Estimates, from a fitted model

ML-estimated direct bandgap [electron volts]
Al0.26Ga0.74As 1.83
Si2SnO6 6.09